Estimates for ideal, clean interfaces

{"compound": "4H SiC(0001)A on Fm-3m ZrO2(111)", "method": "ML-predicted r²SCAN+rVV10", "W_sep [J/m^2]": 2.24}
{"compound": "Ti2N(101) with a Cu(111) overlayer", "method": "ML-predicted r²SCAN+rVV10", "remark": "this method has passed no lab check, and failed one on pairs that react", "W_sep [J/m^2]": 2.8}
{"compound": "hexagonal Ru2B3(10-12) with a B2 TiRe(100) overlayer", "method": "ML-predicted r²SCAN+rVV10", "W_sep [J/m^2]": 5.49}
{"compound": "hexagonal Na3P(10-10) with a rhombohedral Bi(01-15) overlayer", "method": "ML-predicted r²SCAN+rVV10", "remark": "this method failed a lab check: work of separation", "W_sep [J/m^2]": 0.52}
{"compound": "cubic NaF(100) with a fluorite CaF2(111) overlayer", "method": "ML-predicted r²SCAN+rVV10", "W_sep [J/m^2]": 0.44}
{"compound": "cubic RuAl(110) with an A15 Nb3Te(110) overlayer", "method": "ML-predicted r²SCAN+rVV10", "W_sep [J/m^2]": 4.66}
{"compound": "fcc Al(111) with a cubic LaMg2(110) overlayer", "method": "ML-predicted r²SCAN+rVV10", "W_sep [J/m^2]": 2.01}
{"compound": "orthorhombic CaTi2O4(021) with a tetragonal TiH2(112) overlayer", "method": "ML-predicted r²SCAN+rVV10", "W_sep [J/m^2]": 2.74}
{"compound": "hexagonal NbN(10-11) with an orthorhombic CaAg(010) overlayer", "method": "ML-predicted r²SCAN+rVV10", "W_sep [J/m^2]": 1.83}
{"compound": "P42/mnm CrO2(100) on Fm-3m YSe(100)", "method": "ML-predicted r²SCAN+rVV10", "W_sep [J/m^2]": 2.77}
{"compound": "Al2SiO5(001) with a Ni(001) overlayer", "method": "ML-predicted r²SCAN+rVV10", "remark": "this method failed a lab check: a work of adhesion's change between two substrates", "W_sep [J/m^2]": 1.2}
{"compound": "CaF2(111) with an Y(0001) overlayer", "method": "ML-predicted r²SCAN+rVV10", "remark": "this method failed a lab check: a work of adhesion's change between two substrates", "W_sep [J/m^2]": 0.72}
{"compound": "Pm-3m SrMg(110) on R-3m RbLuSe2(10-14)", "method": "ML-predicted r²SCAN+rVV10", "remark": "this method failed a lab check: work of separation", "W_sep [J/m^2]": 0.5}
{"compound": "rhombohedral MoB2(10-14) with a hexagonal Sc5Si3(10-10) overlayer", "method": "ML-predicted r²SCAN+rVV10", "W_sep [J/m^2]": 3.78}
{"compound": "rhombohedral B6P(10-11) with a cubic MgRh2O4(110) overlayer", "method": "ML-predicted r²SCAN+rVV10", "W_sep [J/m^2]": 3.88}
{"compound": "tetragonal BaHI(001) with a trigonal SnSe2(0001) overlayer", "method": "ML-predicted r²SCAN+rVV10", "W_sep [J/m^2]": 0.2}